Within ML-r2SCAN meta-GGA, Al4Zn3In in R-3m is found to have a figure of merit ρ_0λ of 7.7 ×10⁻¹⁶ Ω m².